ML-r²SCAN gives La2Al5Si2 [P4/mmm] an unscreened plasma energy of the conduction electrons of 4.59 eV.

ML-r²SCAN predicts that Ag2Ho2In [#127] has an unscreened plasma energy of the conduction electrons of 3.99 eV.

ML-r²SCAN predicts that AuSc2Se [#63] has an unscreened plasma energy of the conduction electrons of 3.34 eV.

ML-r²SCAN predicts that GaMgMn2 [#123] has an unscreened plasma energy of the conduction electrons of 4.25 eV.